props['La3Al5O12']['ML-estimated room-temperature thermal conductivity'] = '2.97 W m⁻¹ K⁻¹'
props['ScErO$_{3}$']['ML-estimated room-temperature thermal conductivity'] = '1.68 W m⁻¹ K⁻¹'
props['P$_{4}$H$_{3}$O$_{4}$Cl']['ML-estimated room-temperature thermal conductivity'] = '3.04 W m⁻¹ K⁻¹'
props['Ca$_{0.6}$Sr$_{0.4}$F$_{2}$']['ML-estimated room-temperature thermal conductivity'] = '3.85 W m⁻¹ K⁻¹'
props['Ga$_{2}$BaO$_{4}$ (#14)']['ML-estimated room-temperature thermal conductivity'] = '11.1 W m⁻¹ K⁻¹'
props['V$_{2}$Si$_{9}$']['ML-estimated room-temperature thermal conductivity'] = '23.4 W m⁻¹ K⁻¹'
props['WO$_{2.83}$F$_{0.17}$']['ML-estimated room-temperature thermal conductivity'] = '3.00 W m⁻¹ K⁻¹'
props['InRbTe$_{2}$ (#122)']['ML-estimated room-temperature thermal conductivity'] = '1.34 W m⁻¹ K⁻¹'
props['Zr0.9Ti0.1CoSb']['ML-estimated room-temperature thermal conductivity'] = '12.4 W m⁻¹ K⁻¹'